Estimates, from a fitted model

For each compound: ML-estimated fundamental gap [eV]; ML-estimated Debye temperature [kelvins]; ML-estimated average atomic volume [Å^3]; ML-estimated bulk modulus B [GPa]
Cs$_4$HgS$_3$ [P4/ncc]: 2.71, 111, 38.7, 16.2
Na$_2$HfSe$_3$ [P2$_1$/m]: 2.28, 214, 23.9, 34.0
Li$_5$PrMo$_4$O$_{16}$: 3.62, 379, 13.48, 53
Al$_{0.2}$Sb$_{1.8}$S$_{0.003}$: 0.46, 185, 29.8, 38.4
Pb$_{0.95}$Hg$_{0.05}$TiP$_2$O$_8$: 3.15, 420, 13.22, 62
Rb$_2$Hg$_5$As$_4$: 0.42, 135, 27.7, 29.7
BiN: 0.41, 239, 17.87, 76
Sn0.89Mn0.11O2: 3.49, 545, 11.64, 213
Sc$_{0.48}$In$_{0.051}$Ga$_{1.46}$B$_{0.009}$O$_3$: 4.91, 551, 10.98, 179
LiSmTiS$_4$: 1.34, 323, 20.2, 61
AgAlGeS4: 3.08, 270, 21.9, 41.9
NdBiTeSO: 0.42, 196, 24.4, 56
ErBr2.7Cl0.3: 5.09, 141, 33.2, 18.3
Cs$_3$Bi$_{1.07}$Sb$_{0.93}$Br$_9$: 2.39, 126, 38.5, 13.9
In$_6$SbS$_8$: 1.55, 220, 24.0, 46.8
InN$_{0.37}$P$_{0.63}$ [P6$_3$mc]: 0.73, 314, 21.3, 85
RbCrSe$_3$O$_8$: 2.97, 275, 15.44, 29.4
Cs2ZrF4Br2: 4.98, 166, 25.7, 17.4
CuSbSe$_{1.98}$S$_{0.02}$: 1.06, 211, 23.6, 42.6
BaMoPd$_3$O$_7$: 1.71, 276, 14.22, 80
CaMgPF0.6H0.4: 1.95, 451, 17.64, 56
CsTbHgSe$_3$: 2.45, 152, 30.9, 28.6
TlYSe$_2$: 1.54, 194, 28.5, 42.0
SrIn$_2$TiS$_6$: 1.46, 264, 22.7, 46.6